Calculated results with some random noise added

## HfO2 [Pca21], Sc on Hf's site next to interstitial H
approximate HSE06 results
transition level above valence band (+1/0): 0.9 eV

## 2H-molybdenum disulfide, Cl_S-Re_Mo associate
approximate HSE06 results
remark: at or just beyond a band edge in HSE06
transition level above valence band (0/-1): 1.55 eV

## hexagonal germanium dioxide, Al_Ge-Si_Ge associate
approximate HSE06 results
transition level above valence band (+1/0): 0.26 eV

## alpha-Al2O3 [R-3c], La on Al's site next to interstitial H
approximate HSE06 results
transition level above valence band (+1/-1): 5.38 eV

## cuprous oxide (Cu2O) [#224], Na_Cu-Zn_Cu associate
approximate HSE06 results
transition level above valence band (0/-1): 1.9 eV

## ordered Hf0.5Zr0.5O2 [#7], Mg_Hf-Ta_Hf associate, alloy with ordered site occupancy
approximate HSE06 results
remark: some electrons of Mg_Hf–Ta_Hf(-5) may be the host's own; Mg_Hf–Ta_Hf(-5) may not be converged
transition level above valence band (-2/-5): 4.89 eV